Calculated results with some random noise added

## monoclinic HfO2, In on Hf's site next to Sc on Hf's site
approximate HSE06 results
binding energy (positive if they attract) (In_Hf(0) + Sc_Hf(-1) → In_Hf–Sc_Hf(-1)): 0.37 eV